Gd2ZnGaGeBrCl5 [P-1] was studied in ML-r2SCAN+rVV10, where its hole mass (along c) equals 1.99 m_e.
Within ML-r2SCAN+U, LaSr2MnO5 [P4/mmm] is found to have a hole mass (along c) of 4.1 m_e.